Machine-learning estimates, not calculations

With estimated r2SCAN+rVV10, we obtain for the Sn-terminated 211 MAX-structured Ti2SnC(0001)–Ir(111) interface (remark: this method has passed no lab check, and failed one on pairs that react) a work of separation of 3.68 J m⁻².
With estimated r2SCAN+rVV10, we obtain for Fm-3m NdTe(100) on Fm-3m LaS(100) a work of separation of 0.77 J m⁻².
With estimated r2SCAN+rVV10, we obtain for a TiAlN2(001) [rock salt (100)]/KLaS2(10-14) stack (remark: this method failed a lab check: work of separation) a work of separation of 0.84 J m⁻².
With estimated r2SCAN+rVV10, we obtain for an AuZn(110)/ErAs(100) stack a work of separation of 1.42 J m⁻².
With estimated r2SCAN+rVV10, we obtain for Pnma LaRhO3(001) on R-3m SrCN2(01-12) a work of separation of 1.53 J m⁻².
Calculations on a Sm2O2Se(01-11)/La3TaO7(100) stack with estimated r2SCAN+rVV10 yield a work of separation of 0.73 J m⁻².
Calculations on a TiAl3(001)/K(111) stack with estimated r2SCAN+rVV10 yield a work of separation of 0.97 J m⁻².
With estimated r2SCAN+rVV10, we obtain for a tetragonal PbTiO3(100)/SrSnO3(010) stack a work of separation of 2.96 J m⁻².